Ni₃SnO₅ in Pm by ML-hybrid DFT (HSE06) -> high-frequency relative permittivity 4.5
CaMg₂WO₆ in R3 by ML-r2SCAN and HSE06 -> high-frequency relative permittivity 3.7
MnFe₃In₄O₁₂ in C2/c by ML-HSE06, on the structure from r2SCAN+U -> high-frequency dielectric constant (HSE06) 4.8
Nd₂GeO₅ in P2₁/c by ML-HSE06, on the structure from r2SCAN -> high-frequency relative permittivity 3.6
NaVO3 in Pnma by ML-hybrid DFT (HSE06) -> high-frequency relative permittivity 3.1
Th₆Al₂Zn₃Cu₄S₂₀ in Cmc2₁ by ML-DFT (r2SCAN) -> high-frequency relative permittivity 7.3
CuW₂O₇ in P2/c by ML-HSE06, on the structure from r2SCAN+U -> high-frequency relative permittivity 4.5
Ag₄CaSb₂S₆ in P2₁/c by ML-hybrid DFT (HSE06) -> high-frequency relative permittivity 7.3
CoB₃O₃(OH)₅·H₂O in P1̄ by ML-hybrid DFT (HSE06) -> high-frequency relative permittivity 2.5
MgPdUO₆ in P312 by ML-DFT (r2SCAN) -> high-frequency relative permittivity 6.3
Zn₂C₃ in Pnnm by ML-DFT (r2SCAN) -> high-frequency relative permittivity 6.1
SrSbO₂N in Cc by ML-DFT (r2SCAN) -> high-frequency relative permittivity 4.7